{"formula": "amorphous SnO2-HfO2 (molar ratio 68:32)", "xc": "ML-r2SCAN+rVV10", "remark": "a learned potential made the glass", "energy of formation from the elements [eV per atom]": -2.36}
{"formula": "amorphous Al33B25W22Si20 oxide", "xc": "ML-r2SCAN+rVV10", "remark": "a learned potential made the glass", "energy of formation from the elements [eV per atom]": -2.68}
{"formula": "amorphous La2O3–P2O5–Ta2O5–Al2O3 (47 mol% La2O3, 29 mol% P2O5, 17 mol% Ta2O5, 7 mol% Al2O3)", "xc": "ML-r2SCAN+rVV10", "remark": "a learned potential made the glass", "energy of formation from the elements [eV per atom]": -3.32}
{"formula": "amorphous Fe67Nb21B12 (at.%)", "xc": "ML-r²SCAN", "remark": "a learned potential made the glass", "energy of formation from the elements [eV per atom]": 0.08}
{"formula": "amorphous Co53B31Al16", "xc": "ML-r²SCAN", "remark": "a learned potential made the glass", "energy of formation from the elements [eV per atom]": -0.12}
{"formula": "amorphous Nb86Sr14 oxide", "xc": "ML-r2SCAN+rVV10", "remark": "a learned potential made the glass", "energy of formation from the elements [eV per atom]": -2.93}
{"formula": "amorphous Si37Mg34Zn29 oxynitride with 23% N", "xc": "ML-r2SCAN+rVV10", "remark": "a learned potential made the glass", "energy of formation from the elements [eV per atom]": -2.22}
{"formula": "amorphous HfO2–Y2O3 (88.9 mol% HfO2, 11.1 mol% Y2O3)", "xc": "ML-r2SCAN+rVV10", "remark": "a learned potential made the glass", "energy of formation from the elements [eV per atom]": -3.77}